Surrogate-model predictions

I4/mcm Co2B(211) on P212121 BaGeO3(001)
functional: surrogate r²SCAN+rVV10
remark: this method failed a lab check: work of separation
work per unit area to separate the interface into two free surfaces: 0.87 J/m2

cubic Pd₃Sn(100)/cubic YPd₃(110) interface
functional: surrogate r²SCAN+rVV10
work per unit area to separate the interface into two free surfaces: 3.11 J/m2

Cmcm TaB(010) on P4/mcc NbTe4(100)
functional: surrogate r²SCAN+rVV10
work per unit area to separate the interface into two free surfaces: 2.54 J/m2

Os(0001) on CaMoO4(112) (scheelite structure)
functional: surrogate r²SCAN+rVV10
remark: this method failed a lab check: a work of adhesion's change between two substrates
reversible work per unit area to separate the interface into two free surfaces: 0.96 J/m2

fcc Cu(111)/cubic MgAu(110) interface
functional: surrogate r²SCAN+rVV10
work per unit area to separate the interface into two free surfaces: 2.54 J/m2

marcasite-type CuSe₂(010)/trigonal Zr₅Te₆(112̄0) interface
functional: surrogate r²SCAN+rVV10
work per unit area to separate the interface into two free surfaces: 1.51 J/m2

trigonal Ti₆O(0001)/trigonal TiSe₂(0001) interface
functional: surrogate r²SCAN+rVV10
work per unit area to separate the interface into two free surfaces: 2.73 J/m2

I4/mcm W2B(101) on Im-3m Mo(111)
functional: surrogate r²SCAN+rVV10
work per unit area to separate the interface into two free surfaces: 5.38 J/m2

Pm-3m LuPd(110) on P-3m1 La2O3(0001)
functional: surrogate r²SCAN+rVV10
remark: this method failed a lab check: work of separation
work per unit area to separate the interface into two free surfaces: 1.73 J/m2

P63/mmc Ti(10-10) on Pm-3n Cr3Si(100)
functional: surrogate r²SCAN+rVV10
work per unit area to separate the interface into two free surfaces: 5.09 J/m2

P4132 Mo3Al2C(110) on Pm-3m LaSn3(110)
functional: surrogate r²SCAN+rVV10
work per unit area to separate the interface into two free surfaces: 2.52 J/m2

hexagonal HfB₂(112̄0)/cubic Fe(100) interface
functional: surrogate r²SCAN+rVV10
work per unit area to separate the interface into two free surfaces: 4.53 J/m2